Surrogate-model predictions

Crystal	Space group	System	Functional	Remark	Result
diamond-cubic Ge	-	P substitutional paired with Li in an interstitial position	surrogate HSE06	shallow levels aren't counted	transition level below conduction band (+2/0) 0.2 eV
cubic BAs	-	S atom occupying an As lattice site paired with a vacant As site	ML-HSE06	shallow levels aren't counted	transition level below conduction band (+2/+1) 1.66 eV
ordered Hf0.5Zr0.5O2	#7	Y atom occupying a Zr lattice site paired with a vacant Zr site, long-range-ordered alloy	estimated HSE06	shallow levels aren't counted	transition level below conduction band (0/-1) 4.51 eV
A-La2O3	-	Cu atom occupying a La lattice site paired with a Mg atom occupying a La lattice site	estimated HSE06	shallow levels aren't counted	transition level below conduction band (-1/-2) 3.61 eV
CuAu-I ordered In0.5Ga0.5As	#115	C atom occupying an As lattice site paired with a K atom occupying an In lattice site, long-range-ordered alloy	ML-HSE06	shallow levels aren't counted	transition level below conduction band (-1/-2) 0.1 eV
diamond cubic Si	#227	Ge substitutional paired with a single vacancy	ML-predicted HSE06	shallow levels aren't counted	transition level below conduction band (+1/0) 0.93 eV
rutile SnO2	P42/mnm	C on O's site next to N on O's site	ML-estimated HSE06	shallow levels aren't counted	transition level below conduction band (+3/+1) 0.65 eV
hexagonal GaN	-	Hf atom occupying a Ga lattice site paired with F in an interstitial position	ML-HSE06	shallow levels aren't counted	transition level below conduction band (+2/+1) 2.99 eV
w-AlN	-	Be atom occupying an Al lattice site paired with a Sc atom occupying an Al lattice site	ML-HSE06	shallow levels aren't counted	transition level below conduction band (0/-1) 4.56 eV
wurtzite ZnO	-	C in an interstitial position paired with K in an interstitial position	ML-estimated HSE06	shallow levels aren't counted	transition level below conduction band (+2/+1) 1.31 eV
zinc-blende GaAs	F-43m	Ga on As's site next to Ni on Ga's site	estimated HSE06	shallow levels aren't counted	transition level below conduction band (0/-1) 0.85 eV
4H-SiC	-	As atom occupying a C lattice site paired with a C antisite on the Si site	ML-predicted HSE06	shallow levels aren't counted	transition level below conduction band (+1/0) 0.14 eV
zinc-blende CdTe	#216	Li in an interstitial position paired with Ni in an interstitial position	ML-HSE06	shallow levels aren't counted	transition level below conduction band (+2/+1) 1.32 eV
baddeleyite-type HfO2	-	Al atom occupying a Hf lattice site paired with a Cd atom occupying a Hf lattice site	ML-predicted HSE06	shallow levels aren't counted	transition level below conduction band (+1/0) 5.14 eV
Si2N2O	Cmc21	Li on Si's site next to Sc on Si's site	ML-predicted HSE06	shallow levels aren't counted	transition level below conduction band (-2/-3) 3.32 eV
zinc-blende ZnS	#216	Ba atom occupying a Zn lattice site paired with N in an interstitial position	estimated HSE06	shallow levels aren't counted	transition level below conduction band (+1/0) 2.43 eV